# Learned estimates of DFT results for materials that may not exist (not first-principles results)

Task: estimate the ML-r²SCAN+rVV10 result for P2S3 (R-3m).
Answer: electron mass parallel to the c-axis 1.25 mₑ

Q: What does ML-r2SCAN give for Tl2Ac2Sb2O7 (P-3m1)?
A: The electron mass parallel to the c-axis is 0.96 mₑ.

Task: estimate the ML-r2SCAN result for SrCaCr2O8 (I4_1/a).
Answer: electron mass parallel to the c-axis 5.1 mₑ

Q: What does ML-r²SCAN+rVV10 give for Tl2MoCl5H (I4mm)?
A: The electron mass parallel to the c-axis is 3.6 mₑ.

Task: estimate the ML-r²SCAN+rVV10 result for CaLaSbTe (R3m).
Answer: electron mass parallel to the c-axis 0.34 mₑ

Task: estimate the ML-r2SCAN result for CaCuInBr6 (P21/c).
Answer: electron mass parallel to the c-axis 0.43 mₑ

Q: What does ML-r²SCAN+rVV10 give for NaHgI3 (Cmc2_1)?
A: The electron mass parallel to the c-axis is 0.44 mₑ.

Q: What does ML-r²SCAN+rVV10 give for Ag5BrCl4 (R-3m)?
A: The electron mass parallel to the c-axis is 0.270 mₑ.

Task: estimate the ML-r2SCAN result for RaSr3HfZr7O20 (Cc).
Answer: electron mass parallel to the c-axis 1.24 mₑ

Q: What does ML-r2SCAN give for FrCs3Hg4Rh4F24 (P1)?
A: The electron mass parallel to the c-axis is 2.16 mₑ.

Task: estimate the ML-r²SCAN+rVV10 result for TlKCaCl6 (P312).
Answer: electron mass parallel to the c-axis 1.17 mₑ

Q: What does ML-r2SCAN give for La3Gd3BiN3O6 (Cmcm)?
A: The electron mass parallel to the c-axis is 1.18 mₑ.